Output of a DFT surrogate for possibly hypothetical materials (not first-principles results):

ML-HSE run on SrSn(SbO4)2 (space group C2/c), (20-1) surface, from the bulk band edges finished: ionization potential = 8.50 eV